Q: What does ML-DFT (r2SCAN) give for a (0001)-oriented Cs₅TlPb₈ surface (space group R3̄m) (from the bulk band edges)?
A: The conduction band minimum below the vacuum level is 1.6 eV.